Values estimated by a neural network for possibly hypothetical materials (not calculations):

InxAl1−xP (x = 0.6875)/CdxMg1−xS (x = 0.8125) interface, coherently strained to (001)-oriented Zn0.75Mg0.25S by ML-HSE06 with spin–orbit coupling (remark: this method failed a lab check) -> electron barrier from the first layer into the second -0.55 eV
amorphous Ge17Se77S5Te1 by ML-r2SCAN+rVV10 (remark: a learned potential made the glass) -> density 4.10 g/cm³